ML-r2SCAN+rVV10 predicts that amorphous La60Si29Zr11 oxide (remark: a learned potential made the glass) has a Young's modulus of 83 GPa.
ML-r2SCAN+rVV10 with HSE06 band edges gives single-layer bismuth oxychloride supported on yttrium(10-10) (remark: this method failed a lab check) an electron barrier of 0.42 eV.
ML-r²SCAN gives a neutral N vacancy in Y2Ge3N4 (Imm2) (N-rich) a formation energy of 1.42 eV.
ML-r2SCAN+U gives Mn2HfPaO8 (Cmmm) a shear modulus of 82 GPa.
ML-r2SCAN+rVV10 predicts that a film of nickel germanide (101) on tantalum diboride (10-11) (remark: this method failed a lab check) has a work of separation of 2.79 J/m².
ML-r2SCAN+rVV10 with HSE06 band edges predicts that the interface between aluminum(001) and yttrium disilicate (110) has an electron barrier of 1.82 eV.
ML-r2SCAN+rVV10 with HSE06 band edges gives the interface between scandium trialuminide (111) and sodium tantalate (120) an electron barrier of -0.12 eV.
ML-r2SCAN+rVV10 predicts that CdB₄S₃IF₂₅ (P2₁/m) has a hole mass of 23.7 m_e.
ML-r²SCAN predicts that SrCuP₂ (Fmm2) has a bulk modulus of 68 GPa.
ML-HSEsol predicts that Ni2Ag5Sb5Pd3S15 (P1) (remark: without LO-TO splitting) has a highest zone-center phonon of 387 cm⁻¹.
ML-r2SCAN+D3 gives amorphous GaGeAsS (atomic ratio Ga:Ge:As:S = 18:28:21:33) (remark: a learned potential made the glass) an estimated gap without tail states of 1.54 eV.
ML-r2SCAN+rVV10 with HSE06 band edges predicts that a vacancy on the Bi sublattice in BiOI (P4/nmm) (in the growth that favours it most) (remark: further charges may be stable) has a formation energy with Fermi level in mid gap of 2.33 eV.